| Formula | Symmetry | Method | E_f [eV atom⁻¹] |
|---|---|---|---|
| Mg2BeP2 | No. 11 | ML-r2SCAN+rVV10 | -0.62 |